compound  space group  theory  formation energy from the elements [eV/atom]
La6As2Se3S  C2/m  ML-r2SCAN meta-GGA  -2.20
Zr2CrPd  P4/mmm  ML-r2SCAN meta-GGA  -0.26
NaPuCd2Cl8  P-1  ML-r2SCAN+rVV10  -1.84
Ca3Pu2Hf6ThSb6N8  C2/m  ML-r2SCAN meta-GGA  -1.44